Task: estimate the ML-r²SCAN+rVV10 result for amorphous Si0.75W0.15O0.1 (ρ = 2.502 g/cm³) (remark: a learned potential made the glass).
Answer: Young's modulus 137 GPa

Q: What does ML-r2SCAN give for amorphous Ni61Nb18Ta9Si12 (remark: a learned potential made the glass; the modulus is about 15% above a fully relaxed glass's)?
A: The Young's modulus is 150 GPa.

Task: estimate the ML-r²SCAN+rVV10 result for amorphous Sn0.61Ba0.39Ox (remark: a learned potential made the glass).
Answer: Young's modulus 69 GPa

Task: estimate the ML-r²SCAN+rVV10 result for amorphous silicon aluminum strontium barium oxynitride (Si0.38Al0.27Sr0.21Ba0.14O0.695N0.546) (remark: a learned potential made the glass).
Answer: Young's modulus 95 GPa

Q: What does ML-r²SCAN+rVV10 give for amorphous As0.4S0.36Ge0.24 (remark: a learned potential made the glass)?
A: The Young's modulus is 26.8 GPa.

Q: What does ML-r²SCAN+rVV10 give for amorphous Ge0.52Se0.27Sb0.21 (remark: a learned potential made the glass)?
A: The Young's modulus is 43.0 GPa.

Q: What does ML-r2SCAN give for Mg0.72Ni0.15Al0.13 glass (remark: a learned potential made the glass; the modulus is about 15% above a fully relaxed glass's)?
A: The Young's modulus is 52.2 GPa.

Q: What does ML-r²SCAN+rVV10 give for amorphous Hf0.81La0.11Si0.08Ox (remark: a learned potential made the glass)?
A: The Young's modulus is 132 GPa.

Task: estimate the ML-r²SCAN+rVV10 result for amorphous Se0.53Sb0.24Ge0.23 (remark: a learned potential made the glass).
Answer: Young's modulus 22.4 GPa

Task: estimate the ML-r2SCAN result for Co0.45B0.38Mo0.17 glass (remark: a learned potential made the glass; the modulus is about 15% above a fully relaxed glass's).
Answer: Young's modulus 231 GPa

Task: estimate the ML-r²SCAN+rVV10 result for amorphous Al0.87Ta0.13Ox (remark: a learned potential made the glass).
Answer: Young's modulus 154 GPa

Q: What does ML-r²SCAN+rVV10 give for amorphous As38Ge20Te42 (remark: a learned potential made the glass)?
A: The Young's modulus is 23.4 GPa.

Task: estimate the ML-r²SCAN+rVV10 result for amorphous Te0.7S0.23Ga0.07 (remark: a learned potential made the glass).
Answer: Young's modulus 20.2 GPa

Task: estimate the ML-r2SCAN result for amorphous Ni80Si16Nb4 (remark: a learned potential made the glass; the modulus is about 15% above a fully relaxed glass's).
Answer: Young's modulus 130 GPa

Q: What does ML-r²SCAN+rVV10 give for amorphous La0.44Hf0.32Zr0.24Ox (remark: a learned potential made the glass)?
A: The Young's modulus is 108 GPa.

Q: What does ML-r²SCAN+rVV10 give for amorphous silicon yttrium oxynitride (Si0.7Y0.3O0.381N0.979) (remark: a learned potential made the glass)?
A: The Young's modulus is 161 GPa.

Task: estimate the ML-r²SCAN+rVV10 result for amorphous Te0.59Sb0.28Se0.13 (remark: a learned potential made the glass).
Answer: Young's modulus 20.7 GPa

Task: estimate the ML-r²SCAN+rVV10 result for amorphous Ge0.46Si0.39Ca0.15Ox (remark: a learned potential made the glass).
Answer: Young's modulus 59 GPa

Task: estimate the ML-r²SCAN+rVV10 result for amorphous Hf0.91Li0.09Ox (remark: a learned potential made the glass).
Answer: Young's modulus 146 GPa

Task: estimate the ML-r²SCAN+rVV10 result for amorphous silicon aluminum hafnium lanthanum oxynitride (Si0.44Al0.38Hf0.13La0.05O0.93N0.57) (remark: a learned potential made the glass).
Answer: Young's modulus 151 GPa

Task: estimate the ML-r2SCAN result for amorphous Zr39N46P15 (remark: a learned potential made the glass; the modulus is about 15% above a fully relaxed glass's).
Answer: Young's modulus 155 GPa

Task: estimate the ML-r²SCAN+rVV10 result for amorphous Se0.46Ti0.28Mo0.17Sb0.09 (remark: a learned potential made the glass).
Answer: Young's modulus 61 GPa

Task: estimate the ML-r²SCAN+rVV10 result for amorphous lanthanum aluminum oxynitride (La0.68Al0.32O0.704N0.531) (remark: a learned potential made the glass).
Answer: Young's modulus 85 GPa

Q: What does ML-r²SCAN+rVV10 give for amorphous silicon aluminum oxynitride (Si0.79Al0.21O0.36N1.024) (remark: a learned potential made the glass)?
A: The Young's modulus is 214 GPa.